Surrogate-model predictions

## Pnma Co2Si(001) on R-3m AgScO2(01-12)
ML-estimated r2SCAN+rVV10 results
remark: this method failed a lab check: work of separation
work of separation W_sep: 1.48 J m-2

## Ta(110) on top of PdCoO2(01-15)
ML-estimated r2SCAN+rVV10 results
work of separation W_sep: 4.71 J m-2

## PrHg(111) on top of InI(010)
ML-estimated r2SCAN+rVV10 results
remark: this method failed a lab check: work of separation
work of separation W_sep: 1.48 J m-2

## SrTiO3(110) on top of BaAu2O4(112)
ML-estimated r2SCAN+rVV10 results
work of separation W_sep: 1.68 J m-2

## Pnma PdGe(111) on Im-3m W(110)
ML-estimated r2SCAN+rVV10 results
work of separation W_sep: 3.72 J m-2

## P63/mmc ScTe(10-11) on P4/mmm NbRu(110)
ML-estimated r2SCAN+rVV10 results
work of separation W_sep: 2.92 J m-2

## PdAs2(100) on top of cubic NbN(100)
ML-estimated r2SCAN+rVV10 results
work of separation W_sep: 1.71 J m-2

## PtSb(10-11) on top of hexagonal C(0001)
ML-estimated r2SCAN+rVV10 results
work of separation W_sep: 0.44 J m-2

## PaAs(100) on top of BaNb4O6(001)
ML-estimated r2SCAN+rVV10 results
work of separation W_sep: 2.28 J m-2

## YPt3(110) on top of HoHg(110)
ML-estimated r2SCAN+rVV10 results
work of separation W_sep: 3.75 J m-2

## PaIr3(110) on top of AgInS2(110)
ML-estimated r2SCAN+rVV10 results
remark: this method failed a lab check: work of separation
work of separation W_sep: 2.53 J m-2

## TaAs(103) on top of V3Ge(100)
ML-estimated r2SCAN+rVV10 results
work of separation W_sep: 3 J m-2

## YbSi2(10-11) on top of cubic PbTiO3(110)
ML-estimated r2SCAN+rVV10 results
remark: this method failed a lab check: work of separation
work of separation W_sep: 1.69 J m-2

## YTaO4(010)–Cd(0001) interface
ML-estimated r2SCAN+rVV10 results
remark: this method failed a lab check: a work of adhesion's change between two substrates
work of separation W_sep: 0.5 J m-2

## Th(110) on top of Ir3Ge7(110)
ML-estimated r2SCAN+rVV10 results
work of separation W_sep: 3.22 J m-2

## R3m NiS(10-11) on I41/amd HfSiO4(110)
ML-estimated r2SCAN+rVV10 results
remark: this method failed a lab check: work of separation
work of separation W_sep: 0.95 J m-2

## P63/mcm Zr5Ge3(10-10) on P6/mmm NbAu2(11-20)
ML-estimated r2SCAN+rVV10 results
work of separation W_sep: 4.17 J m-2

## Pm-3m BaSnO3(110) on Fm-3m K2SiF6(110)
ML-estimated r2SCAN+rVV10 results
work of separation W_sep: 0.63 J m-2

## PtSi(011) on top of MgPd(100)
ML-estimated r2SCAN+rVV10 results
work of separation W_sep: 3.08 J m-2

## V3B4(001) on top of V3Sb(110)
ML-estimated r2SCAN+rVV10 results
work of separation W_sep: 5.97 J m-2

## TaN-terminated tungsten carbide-type TaN(10−11)–Re(0001) interface
ML-estimated r2SCAN+rVV10 results
remark: this method has passed no lab check, and failed one on pairs that react
work of separation W_sep: 4.07 J m-2

## hexagonal NbN(10-10) on top of cubic CdS(100)
ML-estimated r2SCAN+rVV10 results
remark: this method failed a lab check: work of separation
work of separation W_sep: 0.6 J m-2

## VP(10-10) on top of Mo(110)
ML-estimated r2SCAN+rVV10 results
work of separation W_sep: 3.99 J m-2

## AgYTe2(001) on top of BaS3(001)
ML-estimated r2SCAN+rVV10 results
work of separation W_sep: 0.87 J m-2

## Ag2F(01-11) on top of FeSi(100)
ML-estimated r2SCAN+rVV10 results
remark: this method failed a lab check: work of separation
work of separation W_sep: 2.13 J m-2

## C-terminated Ti3AlC(111)–Cr(110) interface
ML-estimated r2SCAN+rVV10 results
remark: this method has passed no lab check, and failed one on pairs that react
work of separation W_sep: 4.72 J m-2

## P63/mcm Hf5Si3(10-10) on F-43m CuBr(110)
ML-estimated r2SCAN+rVV10 results
remark: this method failed a lab check: work of separation
work of separation W_sep: 2.29 J m-2

## NaHF2(01-12) on top of SrCaSn(100)
ML-estimated r2SCAN+rVV10 results
work of separation W_sep: 0.68 J m-2

## ScAs(100) on top of Hf2Ge(112)
ML-estimated r2SCAN+rVV10 results
work of separation W_sep: 1.83 J m-2

## CuS(0001) on top of Nb4O5(201)
ML-estimated r2SCAN+rVV10 results
work of separation W_sep: 1.76 J m-2

## AlB2(10-11) on top of TiC(100)
ML-estimated r2SCAN+rVV10 results
work of separation W_sep: 2.46 J m-2

## TiAl(101) on LiYF4(101) (scheelite structure)
ML-estimated r2SCAN+rVV10 results
remark: this method failed a lab check: a work of adhesion's change between two substrates
work of separation W_sep: 0.7 J m-2